Estimates, from a fitted model

For each compound: ML-estimated fundamental gap [electron-volts]; ML-estimated atomic volume [Å³]; ML-estimated Debye temperature Θ_D [K]; ML-estimated formation enthalpy [eV/atom]
Sr3K2P4O14: 7.0, 14.91, 390, -3.0
Li4GaNbO6 [C2/c]: 4.3, 9.29, 580, -2.5
C3O4N4.9B0.1Cl4: 3.2, 16.87, 200, -0.06
Cs1.9Li0.1SnP2Se6: 2.0, 32.0, 130, -0.67
AgBiO2: 2.1, 17.52, 190, -0.8
Er0.98Y0.02SCl: 3.7, 26.3, 220, -2.5
Rb0.8Cs1.2AgBr2I: 3.3, 39.2, 110, -1.5
K0.9Ag0.1F [Fm-3m]: 6.6, 19.40, 300, -2.7
GaS2: 2.7, 22.4, 270, -0.74
Ag3SeBr0.35I0.65: 0.9, 24.0, 140, -0.21
Tb2PtIrO6: 0.58, 12.16, 340, -2.3
EuErRbS3: 2.2, 27.2, 240, -2.2
EuNaPF: 1.2, 20.2, 280, -2.2
AlBiSSeO: 1.2, 20.3, 240, -1.3
N1.85As0.15O5: 3.1, 12.30, 270, -0.19
Cd0.99Hg0.01O: 2.4, 12.96, 340, -1.3